Approximate values: calculated results with some random noise added.

At the approximate r2SCAN with HSE06 band edges level, the barrier height Φ_Bp for the MgGa₂/GaP(001) interface (remark: this method failed its lab check) is about 0.86 eV.
Modelling the PtSn/Ge(110) interface (remark: this method failed its lab check) with approximate r2SCAN with HSE06 band edges, one finds that the barrier height Φ_Bp is about 0.26 eV.
The approximate r2SCAN with HSE06 band edges prediction for the barrier height Φ_Bp of the V₃Si/BP(001) interface (remark: this method failed a lab check: a barrier's change between two contacts on one III–V crystal; this method failed a lab check: a barrier's change between two nitrides or other such compounds on Si or Ge) is 0.5 eV.
System: amorphous Ti0.6Al0.4O1.8 on SiGe (remark: a learned potential made the glass; this method failed its lab check); functional: approximate r2SCAN with hybrid band edges; hole tunneling barrier: 4.0 eV.
With approximate r2SCAN+rVV10 with HSE06 band edges, the barrier height Φ_Bp for a WSi₂(110) contact to ML ZrSe₃ (remark: the sheet didn't stay whole; this method failed a lab check: a barrier's change between two contacts, against spectra) is about 0.5 eV.
For the barrier height Φ_Bp of Fm-3m ZrN(100) on P42/mnm MgF2(100) (remark: this method failed a lab check: a barrier's change between two metals on one substrate), approximate r2SCAN+rVV10 with HSE06 band edges yields 7.5 eV.
At the approximate r2SCAN with HSE06 band edges level, the barrier height Φ_Bp for the VPt₃/O-terminated diamond(001) interface (remark: this method failed its lab check) is about 2.37 eV.
Checked the approximate r2SCAN with HSE06 band edges barrier height Φ_Bp for the Hf₂Si/Si(110) interface, with segregated Mo (remark: this method failed its lab check) and got 0.6 eV.
The predicted barrier height Φ_Bp for a film of Cr₂AlC(0001) (P6₃/mmc) on Cu₂ZnGeSe₄(103) (I4̄2m) (remark: this method failed a lab check: a barrier's change between two metals on one substrate), using approximate r2SCAN+rVV10 with HSE06 band edges, is 0.7 eV.
Density functional theory with approximate r2SCAN+rVV10 with HSE06 band edges puts the barrier height Φ_Bp for a film of BaNb₄O₆(001) (P4/mmm) on InSe(0001) (P6₃/mmc) (remark: this method failed a lab check: a barrier's change between two metals on one substrate) at about 1.7 eV.
